Estimates, from a fitted model

For each compound: ML-estimated energy gap [electron volts]; ML-estimated enthalpy of formation [eV/atom]
Na1.4K0.6Se | 2.67 -1.28
AgCl0.05Br0.95 | 2.61 -0.51
BaBiTe2.92Cu0.08 | 0.33 -0.90
Cu2ZnSn0.06Ge0.94S4 | 2.07 -0.58
Hg4CuAl5Se12 | 1.61 -0.70
CsNbSeO6 | 3.55 -1.92
InTlTb5SbTe11 | 0.67 -1.13
ScRuIO3 | 1.09 -2.05
SnRb2I2Br2 | 2.09 -1.33
Rb0.25Li0.75NdTi2O6 | 3.48 -3.33
Ta2Rb3AsSe11 | 1.53 -0.80
SnTl2TeO6 | 3.04 -1.30
LiCO | 4.12 -1.34
In3.6Ga2.4Se7 | 1.54 -0.63
Ba3.9Sr0.1Y2Cu6O13 | 1.18 -2.15
SnGa2Na2Te6 | 1.10 -0.56
YSiAsO2 [C2/c] | 2.18 -2.56
Ge0.07Te0.06Pb0.93Se0.94 | 0.24 -0.47
Ga0.94In0.06N | 3.03 -0.67
Cd0.9Ba0.1P2 | 1.81 -0.27
MgCr2Te4 | 0.71 -0.58
Si3As3Rh | 1.24 -0.37
Os3Y4O12 | 0.49 -2.61
AgCs2P [Cmcm, orthorhombic] | 1.39 -0.42